At the ML-r²SCAN level, Nd₂ZrO₅ [Pnma] (remark: without LO-TO splitting) shows an ω_max(Γ) of 711 cm^-1. At the ML-r²SCAN level, Ba2SrTaNb2F18 [P21/c] (remark: without LO-TO splitting) shows an ω_max(Γ) of 634 cm^-1. At the ML-r2SCAN+rVV10 on a learned potential's paths level, Rb migration by the vacancy mechanism in Rb3Na2Sc3AgCl15 [Cmc21] (charge: 1, path: the easiest) shows a migration barrier E_m of 0.7 eV. According to an ML model of the study of adsorption in HSE06+D4 (starting from r2SCAN+rVV10's structures), the (110) surface plane of Ca₆CoVN₆ [P4/mmm] has a sulfur adsorption energy E_ads at the HSE06-D4 level of -1.9 eV. At the ML-r2SCAN with hybrid band edges level, Ho₀.₅Si₀.₅O₁.₂₇N₀.₃₂ in contact with GaN (remark: a learned potential made the glass; this method failed a lab check; 4f levels left out) shows a conduction band discontinuity ΔE_c (positive if higher in the insulator) of 2.4 eV. According to ML-r2SCAN with HSE06 band edges, substitutional Zr on the In site in Ba₂InGaO₅ [Imma] (remark: further charges may be stable) has an acceptor ionization energy (0/−1) of 3.2 eV. At the ML-r²SCAN level, crystalline MoTiC₂/ZrO₂, with 7 O/nm² at the interface (remark: a learned potential made the glass) shows a rigid work of separation of 3.2 J m-2. According to ML-HSE06, Sr₃Ac₆La₆ZnSiO₂₄ [P1̄] has a predicted VBM–CBM gap of 4.8 eV.